{"formula": "Bi24Ga7InO48", "sg": "No. 8", "xc": "ML-r²SCAN and HSE06", "maximum TSM electromechanical coupling k² [%]": 6.1}
{"formula": "AgGaP4Si2", "sg": "No. 7", "xc": "ML-r2SCAN", "maximum TSM electromechanical coupling k² [%]": 0.2}
{"formula": "Al5AgGeTeS5", "sg": "I212121", "xc": "ML-r2SCAN", "maximum TSM electromechanical coupling k² [%]": 1.5}
{"formula": "MnS5Zn4", "sg": "No. 156", "xc": "ML-r²SCAN and HSE06", "maximum TSM electromechanical coupling k² [%]": 0.7}
{"formula": "SrAs", "sg": "P-62m", "xc": "ML-r²SCAN+rVV10 and r²SCAN", "maximum TSM electromechanical coupling k² [%]": 0.4}
{"formula": "KMgIO6", "sg": "P312", "xc": "ML-r2SCAN", "maximum TSM electromechanical coupling k² [%]": 0.5}
{"formula": "AsInSSn", "sg": "No. 156", "xc": "ML-r²SCAN+rVV10 and r²SCAN", "maximum TSM electromechanical coupling k² [%]": 1.3}
{"formula": "As4B4SeZn", "sg": "No. 160", "xc": "ML-r2SCAN", "maximum TSM electromechanical coupling k² [%]": 0.5}
{"formula": "In2O5Zn2", "sg": "No. 160", "xc": "ML-r2SCAN", "maximum TSM electromechanical coupling k² [%]": 0.4}
{"formula": "CoPbTa", "sg": "No. 216", "xc": "ML-r2SCAN", "maximum TSM electromechanical coupling k² [%]": 12.4}
{"formula": "Al2NiO4", "sg": "No. 91", "xc": "ML-r²SCAN+U and HSE06", "maximum TSM electromechanical coupling k² [%]": 0.0}
{"formula": "O8SnZr3", "sg": "No. 215", "xc": "ML-r2SCAN", "maximum TSM electromechanical coupling k² [%]": 36.4}